## Zn$_2$GaSbO$_6$ (R3, rhombohedral)
an ML model of an optimally tuned hybrid with spin-orbit coupling results
estimated electronic band gap: 4.23 eV

## Ba$_3$ZnFe$_2$Ag$_2$Pt$_3$C$_4$ (C2/m, monoclinic)
ML-HSE06 hybrid DFT results
estimated electronic band gap: 0.00 eV

## Sb$_8$Te$_3$S$_9$ (P$\bar{1}$, triclinic)
ML-HSE06+D3 results
estimated electronic band gap: 1.18 eV

## Ac$_{14}$Se$_5$S$_9$O$_{27}$ (C2, monoclinic)
ML-HSE06 hybrid DFT results
estimated electronic band gap: 3.12 eV